According to ML-r2SCAN, La4Y3ScS8 (R-3m) has a Pugh's ratio B/G of 1.95. According to ML-r2SCAN, Al14Ni16SiB (Cm) has a modulus of elasticity in tension of 210 GPa. At the ML-r2SCAN level, CdZr4As6S24 (R-3) (at 300 kelvin) shows an isochoric heat capacity Cv of 1.45 MJ/(m³ K). At the ML-r2SCAN+rVV10 with HSE06 band edges level, the P-4m2 InGaP2(001) [zincblende (100)]/Cmc21 Rb2Se3(110) heterojunction, coincidence cell 2 shows a conduction-band edge of InGaP2 above that of Rb2Se3 of 0.56 eV. According to ML-r2SCAN, YMgF5 (P21/c) has a cohesive energy (E_coh) of 5.61 eV atom⁻¹. At the ML-r2SCAN level, AgAlTa4 (I422) shows an elastic stiffness constant C33 of 319 GPa. According to ML-r2SCAN, In2Ge3N6 (R-3c) (at 300 kelvin) has an anharmonic phonon linewidth as a percentage of phonon frequency (weighted by heat capacity) of 1.00. According to ML-r2SCAN+U shifted to the HSE06 gap, NiV2Eu3O12 (P-1) has a Δn at 589 nm of 0.40. According to ML-r2SCAN+rVV10, Fe6K3Te11S4 (P-1) has a site magnetic moment (max.) of 3.02 μ_B. At the ML-r2SCAN+rVV10 shifted to the HSE06 gap level, Na5Cs2O2Cl3 (I4/mmm) shows a Δn at 589 nm of 0.0174. According to ML-r2SCAN+rVV10, SrBa2S3 (P1) has an estimated smallest valence-to-conduction band separation at the same k-point of 2.69 eV. At the ML-r2SCAN with HSE06 band edges level, the hydrogen interstitial in bismuth zirconate (C2/m) (defect formation energy minimized over growth conditions) (remark: further charges may be stable) shows a formation energy at the VBM for charge state +1 of -1.67 eV.